Learned estimates of DFT results for real and hypothetical materials (not calculations):

We ran ML-HSE06 + spin-orbit coupling on In0.25Ga0.75Sb/In0.375Ga0.625Sb on GaP0.125Sb0.875(001) (remark: this method failed a lab check) and found that its electron barrier from the first layer into the second is -0.02 eV.

We ran ML-RPBE on the Ag<sub>5</sub>Cu<sub>6</sub>Sn(001) surface [Immm] and found that its adsorption energy of H by RPBE is 0.07 eV.

When AuGeTe<sub>3</sub> [C2/m] is calculated with ML-r²SCAN, the energy of formation is -0.01 eV/atom.

When a vacant antimony site in AuNa<sub>2</sub>Sb [Cmcm] is calculated with ML-r²SCAN with HSE06 band edges (remark: further charges may be stable), the transition level above valence band (0/-1) is 0.80 eV.

When the GeS<sub>4</sub>Zn<sub>2</sub>(101) surface [I-42m] is calculated with ML-RPBE, the adsorption energy of H by RPBE is 1.04 eV.

We ran ML-r²SCAN on OSe<sub>3</sub>Zn<sub>2</sub> [Pm] and found that its static permittivity is 12.6.

We ran ML-r²SCAN+rVV10 on the cadmium(0001)–strontium fluoride (111) interface (remark: this method failed a lab check) and found that its work of separation is 0.35 J/m².

We ran ML-HSE06 + spin-orbit coupling on the In<sub>x</sub>Ga<sub>1−x</sub>As (x = 0.5625)/In<sub>0.25</sub>Al<sub>0.75</sub>As<sub>0.5625</sub>Sb<sub>0.4375</sub> interface on a (110) InP substrate (remark: this method failed a lab check) and found that its electron barrier from the first layer into the second is 0.91 eV.

When amorphous As9Sb15Se70S6 is calculated with an ML model of a learned potential, the density is 4.51 g/cm³.

We ran ML-HSE on the (1-10) surface of C14H12Cl2O2 [P-1] (from the bulk band edges) and found that its ionization energy is 6.04 eV.

We ran ML-r²SCAN on Cd<sub>5</sub>La<sub>15</sub>O<sub>6</sub>Sn<sub>8</sub> [F-43m] and found that its energy of formation is -1.62 eV/atom.

When the Ba<sub>3</sub>IrO<sub>5</sub>(110) surface [C2/c] (from the bulk band edges) is calculated with ML-HSE, the ionization energy is 3.09 eV.

When a CaGe contact on 3C-SiC(001) is calculated with ML-r²SCAN with HSE06 band edges (remark: this method failed a lab check), the electron barrier is 0.40 eV.

We ran ML-r²SCAN+rVV10 on palladium diselenide monolayer/molybdenum(110) and found that its unrelaxed work of separation is 4.63 J/m².

We ran ML-r²SCAN on the AuMn<sub>2</sub>Rh(001) surface [P4/mmm] and found that its surface energy is 1.72 J/m2.

We ran ML-HSE on CuEuH<sub>6</sub>Ni [F-43m] and found that its predicted band gap is 0.33 eV.

We ran ML-r²SCAN on InNaP<sub>2</sub>Se<sub>6</sub> [P-31c] and found that its bulk modulus is 17.4 GPa.

When Mg<sub>5</sub>Tl<sub>3</sub> [P6<sub>3</sub>/mcm] is calculated with ML-r²SCAN+rVV10, the shear modulus is 17.4 GPa.

When the In<sub>x</sub>Al<sub>1−x</sub>P (x = 0.6875)/Zn<sub>0.75</sub>Cd<sub>0.1875</sub>Mg<sub>0.0625</sub>S<sub>0.375</sub>Se<sub>0.625</sub> interface on a (001) Zn<sub>0.875</sub>Cd<sub>0.125</sub>Se substrate is calculated with ML-HSE06 + spin-orbit coupling (remark: this method failed a lab check), the hole barrier from the first layer into the second is 0.51 eV.

When amorphous silicon boron zirconium aluminum oxide (B/(Si+B+Zr+Al) = 0.2, Zr/(Si+B+Zr+Al) = 0.18, Al/(Si+B+Zr+Al) = 0.12) is calculated with ML-r²SCAN (remark: a learned potential made the glass), the static dielectric constant is 5.93.

We ran ML-r²SCAN on the GaSSn(001) surface [P2<sub>1</sub>/c] and found that its surface energy is 0.27 J/m2.

When In<sub>4</sub>P<sub>3</sub>Sb [Amm2] is calculated with ML-r²SCAN, the electronic permittivity by r2SCAN is 11.6.

We ran ML-r²SCAN+rVV10 on a neutral vacant platinum site in Ca<sub>6</sub>PtRh [Amm2] (Pt-rich regime) and found that its defect formation energy is 2.53 eV.

We ran ML-G0W0 with spin-orbit coupling on Si5Ge5As12O50 [P-31c] and found that its predicted band gap is 6.17 eV.